Neural-network predictions (not first-principles results)

1. rhombohedral MoS₂(0001) with a rhombohedral perovskite PrAlO₃(112̄0) overlayer, coincidence cell 2: ML-r2SCAN+rVV10 shortest distance across 2.8 Å